ML estimates for possibly hypothetical materials.

Calculations on amorphous Hf-Sr-Ti-Al-O (cation ratio Hf:Sr:Ti:Al = 54:20:14:12) with ML-r2SCAN+rVV10 (remark: a learned potential made the glass) yield an energy of formation ΔEf of -3.6 eV atom⁻¹.

With ML-r2SCAN+rVV10 with HSE06 band edges, we obtain for cubic TiRu(111) deposited on rhombohedral TlSbTe2(0001) (remark: this method failed a lab check) an n-type SBH of -0.3 eV.